Estimates, from a fitted model

For each compound: ML-estimated C12 [GPa]; ML-estimated Debye temperature [K]; ML-estimated bulk modulus [GPa]; ML-estimated thermal conductivity [W m⁻¹ K⁻¹]
V0.98Ti0.02 | 120, 390, 159, 32
AgBr6Rb2Tm | 15, 140, 20.9, 0.41
Mg2ZnCl6 | 20, 250, 24.7, 2.1
CaIn2N2O9 | 46, 330, 61, 1.6
Cu0.99Au0.01 | 120, 340, 141, 370
CdLa4Rh | 36, 160, 47.3, 0.67
Zn(HS)2 | 22, 270, 22.2, 3.5
Mg0.08Al1.94Zn0.74Ga0.05Fe0.18O4 | 170, 750, 211, 7.5